Neural-network predictions for real and hypothetical materials (not simulated directly)

[ML-DFT-HSE06] AgBS₂ (space group I-42d, No. 122), (102) surface, from the bulk band edges: ionization potential = 6.24 eV
[ML-DFT-HSE06] Sr2CaTi3O9 (space group Fmm2), (111) surface, from the bulk band edges: ionization potential = 6.49 eV
[ML-DFT-HSE06] Rb₄Al₄GaHgAs₇ (space group R-3m, No. 166), (0001) surface, from the bulk band edges: ionization potential = 2.07 eV
[ML-DFT-HSE06] CaB₂C₆ (space group Cmcm, No. 63), (132) surface, from the bulk band edges: ionization potential = 4.13 eV